monoclinic Hf5Te8 (C2/m, No. 12) by ML-r2SCAN+rVV10 → bulk elastic modulus 49.9 GPa
cubic Ca6ZrO8 (Fm-3m, No. 225) by ML-DD-r2SCANH with spin-orbit coupling → estimated energy gap 7.31 eV